Output of a DFT surrogate for known or invented materials.

CoSi2(110)–PbI2 monolayer interface
functional: ML-r2SCAN+rVV10 with HSE06 band edges
remark: this method failed a lab check
electron barrier: 0.5 eV